A fitted model's guesses for materials that may not exist

Calculations on TaNb₂C (I4/mmm, tetragonal) with ML-r²SCAN yield a ΔEf of -0.40 eV atom⁻¹. With ML-r2SCAN+U, we obtain for TlTiVO₅ (Pnma, orthorhombic) a me* of 3.7 m0. Calculations on LaZn₄/3C-SiC(001) with ML-r²SCAN yield an interfacial energy σ of 1.81 J/m2. With ML-r²SCAN, we obtain for MgPtCuAl (F4̄3m, cubic) a shear elastic modulus of 47.8 GPa. Calculations on zinc on the scandium site (Zn_Sc) in Sc₂Se₃ (Fddd, orthorhombic) (Δμ at the growth limit of lowest defect ΔHf) with ML-r2SCAN with HSE06 band edges (remark: further charges may be stable) yield a midgap formation energy of 0.86 eV. With ML-r2SCAN+rVV10 with HSE06 band edges, we obtain for a Pb(111) coating on LiF(001) a ΦBn of 6.00 eV. Calculations on SrRh₂B₂(101) (I4/mmm, tetragonal) with ML-r²SCAN yield an E_vac − EF of 4.04 eV. Calculations on a-Sr₀.₇₆Ca₀.₁₄Zr₀.₁O₀.₅N₀.₄ with ML-r²SCAN (remark: a learned potential made the glass) yield an ε(0) of 16.3.